Estimated by a model fitted to DFT

- litharge-type SnO, Y_i, q = +3: estimated r2SCAN migration enthalpy 1.04 eV